Neural-network predictions

Task: estimate the ML-r2SCAN result for a (01-1)-oriented surface of Cs4Al4SbAs7O28 (space group No. 2) (from the bulk band edges).
Answer: ionization energy 7.38 eV

Task: estimate the ML-r²SCAN+rVV10 result for the (10-14) surface of CsLaTe2 (space group R-3m) (from the bulk band edges).
Answer: ionization energy 4.63 eV

Task: estimate the ML-r2SCAN result for the (10-11) surface of TlAlSiO4 (space group P-6m2) (from the bulk band edges).
Answer: ionization energy 6.86 eV

Task: estimate the ML-HSE06 result for a (101)-oriented surface of CsCaInO3 (space group No. 63) (from the bulk band edges).
Answer: ionization energy 4.96 eV